ML estimates for possibly hypothetical materials (not calculations).

LiNiAlBr6 (space group P312)
functional: ML-r2SCAN+rVV10 shifted to the HSE06 gap
onset of direct absorption at 1 per μm: 3.75 eV